Predictions of a model fitted to DFT for materials that may not exist

With ML-r2SCAN+rVV10, we obtain for Pnma Ca2Si(001) on top of I4/mmm In(001) a shortest distance across of 2.70 Å.
With ML-r2SCAN+rVV10, we obtain for Cmcm Gd3NbO7(100) on F-43m AlAs(100) a shortest distance across of 1.75 Å.
Calculations on Im-3m Fe(111) on top of R-3m Bi4Se3(0001) with ML-r2SCAN+rVV10 yield a shortest distance across of 2.46 Å.
Calculations on I4/mcm TlInTe2(100) on Pnma Sr3GeO(010), fit 3 with ML-r2SCAN+rVV10 yield a shortest distance across of 2.47 Å.
Calculations on Fm-3m LiCl(100) on P2/c MgWO4(110) with ML-r2SCAN+rVV10 yield a shortest distance across of 1.90 Å.
With ML-r2SCAN+rVV10, we obtain for Immm RbO(001) on top of I-4 InPS4(100) a shortest distance across of 3.34 Å.
With ML-r2SCAN+rVV10, we obtain for R-3m TlErS2(0001) on top of C2/c CaAl4O7(100) a shortest distance across of 2.96 Å.
Calculations on I4/mmm SnF4(001) on top of F-43m ZnS(110), coincidence cell 2 with ML-r2SCAN+rVV10 yield a shortest distance across of 2.18 Å.